According to ML-r2SCAN, C14H18N6 (P-1) has an energy of formation of 0.0 eV per atom.